Estimated by a model fitted to DFT

Formula  Functional  Remark  Work of separation W_sep [J/m²]
nickel disilicide (110)/hexagonal cobalt (0001) junction  ML-r2SCAN+rVV10  -  3.81
Nb3Te (111)/β-W (111) junction  ML-r2SCAN+rVV10  -  5.83
Cmmm Nb5B6(010) on Pnma ZrPtGe(001)  ML-r2SCAN+rVV10  -  4.09
monoclinic molybdenum dioxide (10-1)/BaAg2 (121) junction  ML-r2SCAN+rVV10  -  1.35
P6/mmm AlB2(0001) on Pm-3n V3Sb(111)  ML-r2SCAN+rVV10  -  4.14
Cu6Sn5 (100)/potassium iodide (110) junction  ML-r2SCAN+rVV10  this method failed a lab check: work of separation  0.48
platinum (100)/tantalum nitride (10-10) [P-62m] junction  ML-r2SCAN+rVV10  -  4.63
Y4C5 (010)/InGaN2 (010) [wurtzite (10-10)] junction  ML-r2SCAN+rVV10  this method failed a lab check: work of separation  2.33